Estimates, from a fitted model

# ML-estimated lattice constant c [Å]; ML-estimated formation enthalpy [eV/atom]; ML-estimated melting point [K]; ML-estimated Young's modulus [GPa]
K0.03Cs0.97AgO (I4/mmm) is 6.04 -0.88 960 26
LiSi6Fe6 (P6/mmm) is 7.22 -0.34 1500 250
Ni2YGa3O8 (P4/mmm) is 12.28 -2.25 1900 200
tetragonal LuTiPd (No. 129) is 7.31 -0.59 1500 100
tetragonal SrCaNd2O5 (No. 127) is 9.66 -3.48 2200 150
tetragonal B3Ru5 (No. 140) is 6.28 -0.22 2000 350
trigonal Ni30.95Ru0.05Si12 (No. 150) is 6.17 -0.46 1400 190
tetragonal Sr2Zn2Ni(SeO)2 (No. 139) is 23.01 -1.74 1500 90
hexagonal Gd0.11Y0.89PtMg (No. 189) is 5.004 -0.90 1600 78
hexagonal LaInIr (No. 189) is 4.219 -0.69 1700 90
hexagonal YbCo6Ge6 (No. 191) is 6.75 -0.35 1400 240
hexagonal Er3TiSb5 (No. 193) is 6.02 -0.93 1700 110
SrFeSn (P63/mmc) is 8.51 -0.34 1300 72
tetragonal YbCuSb2 (No. 129) is 9.89 -0.63 1200 69
rhombohedral NaCa3TaO6 (No. 167) is 13.26 -3.13 2100 150
ErGa0.1B1.9C2 (P4/mbm) is 3.691 -0.49 2500 250